# Properties predicted by machine learning for possibly hypothetical materials

an ML model of the study of adsorption in HSE06+D4 (starting from r²SCAN's structures) gives the (110) surface of MgRh2Al2 in P4/mbm an adsorption energy of H by HSE06+D4 of -0.7 eV. ML-DFT (r2SCAN) predicts that the (10$\bar{1}$1) face of Sn$_6$Hf$_6$Y in P6/mmm, hexagonal has an adsorption energy of H by r2SCAN of -1.1 eV. an ML model of the study of adsorption in HSE06 (starting from r²SCAN's structures) predicts that the (001) surface of ZrTi3Se2 in I4mm has an adsorption energy of OH by HSE06 of -0.9 eV. an ML model of the study of adsorption in HSE06+D4 (starting from r²SCAN's structures) gives the (010) surface of Si3Sn3Pd5Au5 in Cmmm an adsorption energy of H by HSE06+D4 of 0.0 eV. an ML model of the study of adsorption in HSE06+D4 (starting from r²SCAN's structures) gives the (01-11) surface of Ga2Au3 in P-3m1 an adsorption energy of H by HSE06+D4 of 0.1 eV. an ML model of the study of adsorption in HSE06 (starting from r²SCAN's structures) predicts that the (001) face of Ga$_3$Sr$_4$Si in Pmm2, orthorhombic has an adsorption energy of H by HSE06 of -0.5 eV. an ML model of the study of adsorption in HSE06+D4 (starting from r²SCAN's structures) predicts that the (100) face of Al$_3$Pt$_2$Ba in Cmcm, orthorhombic has an adsorption energy of S by HSE06+D4 of -2.6 eV. ML-RPBE gives the (001) face of BiZrGe in Pnma, orthorhombic an adsorption energy of H by RPBE of 0.0 eV. an ML model of the study of adsorption in HSE06+D4 (starting from r²SCAN's structures) gives the (211) surface of Ni30OsAl9 in I4/m an adsorption energy of H by HSE06+D4 of -1.0 eV. an ML model of the study of adsorption in HSE06+D4 (starting from r²SCAN's structures) gives the (111) face of PdCaO$_3$ in Cmcm, orthorhombic an adsorption energy of OH by HSE06+D4 of 0.1 eV. ML-DFT (r2SCAN) gives the (010) face of Ga$_2$MgGeN$_4$ in Pmn2$_1$, orthorhombic an adsorption energy of N by r2SCAN of 2.2 eV. ML-RPBE predicts that the (100) face of GaAu$_{11}$Ba in C2/m, monoclinic has an adsorption energy of N by RPBE of 1.8 eV.